| crystal | space group | theory | result |
|---|---|---|---|
| tetragonal MgCoFeO4 | P4_122 | ML-HSE06 | high-frequency dielectric constant ε∞ 4.5 |
| rhombohedral CsLuS2 | R-3m | ML-r²SCAN | high-frequency dielectric constant ε∞ 4.7 |
| CrO(MnO4) | P21/c | ML-r²SCAN | high-frequency dielectric constant ε∞ (r2SCAN) 6.9 |
| triclinic As6S5 | P1 | ML-r²SCAN | high-frequency dielectric constant ε∞ (r2SCAN) 5.7 |